Surrogate-model predictions

{"compound": "cubic Y2O3", "space_group": "Ia-3", "system": "La substituting for Y paired with a Li interstitial", "method": "ML-predicted HSE06", "charge-conserving binding energy for La_Y(0) + Li_i(+1) → La_Y–Li_i(+1) [eV]": 0.01}